| compound | space group | system | theory | remark | result |
|---|---|---|---|---|---|
| monoclinic FeSbF5 | C2/c, monoclinic | - | ML-r2SCAN+rVV10 | - | effective mass of a hole (m*_h) 33 mₑ |
| tetragonal CuInS2 | I-42d, tetragonal | sulfur self-interstitial | ML-HSE | further charges may be stable | (0/1+) level relative to the valence band maximum 0.16 eV |